Estimated by a model fitted to DFT

{"compound": "m-HfO2", "system": "La_Hf-N_i complex", "method": "estimated HSE06", "remark": "shallow levels aren't counted", "ε(+3/+2) above the valence band maximum [eV]": 0.31}
{"compound": "SiC", "system": "Na_Si with a neighbouring V_Si with charge +1, 4H", "method": "surrogate HSE06", "migration barrier [eV]": 5.32}
{"compound": "monoclinic ZrO2", "system": "complex of La at a site normally held by Zr and a single Zr vacancy at nearest-neighbour separation", "method": "ML-HSE06", "remark": "shallow levels aren't counted", "E(0/-1) − E_VBM [eV]": 1.17}